The interchange of one Al atom and one Pt atom in Ca2Pt3Al9 [Cmcm] (charge: 0) was studied in ML-r²SCAN, where its antisite pair formation energy (nearby sites) equals 1.70 eV.
Within ML-r²SCAN, the interchange of one S atom and one Zr atom in Zr3S [P4_2/n] (charge: 0) is found to have an antisite pair formation energy (nearby sites) of 3.38 eV.
The interchange of one Sc atom and one Ge atom in CaScGe4N7 [P6_3mc] (charge: 0) was studied in ML-r²SCAN, where its antisite pair formation energy (nearby sites) equals 2.44 eV.
Within ML-r²SCAN, C and H on each other's sites in C9H12O4 [P1] (charge: 0) is found to have an antisite pair formation energy (nearby sites) of 0.91 eV.
Within ML-r²SCAN, the interchange of one Zr atom and one Ru atom in RuZr3O8 [Immm] (charge: 0) is found to have an antisite pair formation energy (nearby sites) of 0.07 eV.
Within ML-r²SCAN, the interchange of one Si atom and one Mn atom in Mn14In5Ga7Si7Ge3 [P2/m] (charge: 0) is found to have an antisite pair formation energy (nearby sites) of 0.99 eV.
The interchange of one Bi atom and one V atom in Bi4VTe7 [P-3m1] (charge: 0) was studied in ML-r2SCAN+rVV10, where its antisite pair formation energy (nearby sites) equals 0.39 eV.
Within ML-r²SCAN, Sc and Si on each other's sites in Si4ScRu5 [P4/mmm] (charge: 0) is found to have an antisite pair formation energy (nearby sites) of 1.53 eV.
Within ML-r²SCAN, the interchange of one Sr atom and one Nb atom in SrNb4O11 [P6_322] (charge: 0) is found to have an antisite pair formation energy (nearby sites) of 3.75 eV.
The interchange of one As atom and one P atom in Ge2AsP [P6_3mc] (charge: 0) was studied in ML-r²SCAN, where its antisite pair formation energy (nearby sites) equals -0.04 eV.
The interchange of one Fe atom and one Re atom in strontium iron rhenium oxide (Sr2FeReO6) [C2/m] (charge: 0) was studied in ML-r2SCAN+U, where its antisite pair formation energy (nearby sites) equals 1.62 eV.
Ga and Bi on each other's sites in Bi4Ga [P4/nbm] (charge: 0) was studied in ML-r²SCAN, where its antisite pair formation energy (nearby sites) equals 0.56 eV.
Within ML-r2SCAN+U, Ni and Ge on each other's sites in Ni2GeO4 [Pnma] (charge: 0) is found to have an antisite pair formation energy (nearby sites) of 2.84 eV.
The interchange of one P atom and one Se atom in Mo4PSe5 [C2/m] (charge: 0) was studied in ML-r²SCAN, where its antisite pair formation energy (nearby sites) equals 1.03 eV.
Within ML-r2SCAN+rVV10, the interchange of one Cd atom and one Hg atom in Hg2CdSe3 [Cc] (charge: 0) is found to have an antisite pair formation energy (nearby sites) of 0.00 eV.
The interchange of one Al atom and one In atom in ScInAl2O6 [P2/m] (charge: 0) was studied in ML-r²SCAN, where its antisite pair formation energy (nearby sites) equals 0.96 eV.
Within ML-r²SCAN, the interchange of one Co atom and one Bi atom in Co3Bi2Se2 [C2/m] (charge: 0) is found to have an antisite pair formation energy (nearby sites) of 3.05 eV.
Within ML-r²SCAN, the interchange of one Co atom and one Ni atom in U3Co8Ni5 [P4/mmm] (charge: 0) is found to have an antisite pair formation energy (nearby sites) of -0.12 eV.
The interchange of one Zr atom and one As atom in Zr4As3P [R-3m] (charge: 0) was studied in ML-r²SCAN, where its antisite pair formation energy (nearby sites) equals 5.94 eV.
Within ML-r²SCAN, the interchange of one Mg atom and one Si atom in MgSi2O5 [Cmcm] (charge: 0) is found to have an antisite pair formation energy (nearby sites) of 1.36 eV.
Within ML-r²SCAN, the interchange of one Mg atom and one La atom in La9Mg3O2 [P-3m1] (charge: 0) is found to have an antisite pair formation energy (nearby sites) of 0.86 eV.
Within ML-r²SCAN, the interchange of one Gd atom and one Ge atom in Gd4Sc2Ge3O15 [P2_1/c] (charge: 0) is found to have an antisite pair formation energy (nearby sites) of 3.55 eV.
Within ML-r²SCAN, the interchange of one La atom and one W atom in La6WO12 [R-3] (charge: 0) is found to have an antisite pair formation energy (nearby sites) of 1.71 eV.
Within ML-r²SCAN, Ru and Rh on each other's sites in RhRu [Pm-3m] (charge: 0) is found to have an antisite pair formation energy (nearby sites) of 0.17 eV.
Within ML-r²SCAN, the interchange of one Ni atom and one Pt atom in Hf4Ni3Pt [Pmm2] (charge: 0) is found to have an antisite pair formation energy (nearby sites) of 0.28 eV.
Within ML-r2SCAN+U, the interchange of one C atom and one Li atom in LiCo(CO3)2 [R-3] (charge: 0) is found to have an antisite pair formation energy (nearby sites) of 5.79 eV.
The interchange of one Mg atom and one Sc atom in Sc3MgC4 [Immm] (charge: 0) was studied in ML-r²SCAN, where its antisite pair formation energy (nearby sites) equals 0.88 eV.
Within ML-r²SCAN, In and Si on each other's sites in InSiP3 [Pnma] (charge: 0) is found to have an antisite pair formation energy (nearby sites) of 1.64 eV.
Within ML-r²SCAN, Mg and Ni on each other's sites in MgNi5Sn [P4/mmm] (charge: 0) is found to have an antisite pair formation energy (nearby sites) of 0.54 eV.
The interchange of one Cu atom and one Ga atom in Cu3Ga3S4Se2 [C2] (charge: 0) was studied in ML-r2SCAN+rVV10, where its antisite pair formation energy (nearby sites) equals 0.97 eV.
The interchange of one O atom and one S atom in hafnium oxysulfide (HfOS) [P2_13] (charge: 0) was studied in ML-r²SCAN, where its antisite pair formation energy (nearby sites) equals 2.83 eV.
The interchange of one La atom and one Zn atom in La12Mg4ZnCo4 [Pmn2_1] (charge: 0) was studied in ML-r²SCAN, where its antisite pair formation energy (nearby sites) equals 1.26 eV.